Task: estimate the ML-r2SCAN result for a-Y17.9Si17.2Sc1.5O63.4 (remark: a learned potential made the glass).
Answer: formation energy -3.40 eV atom⁻¹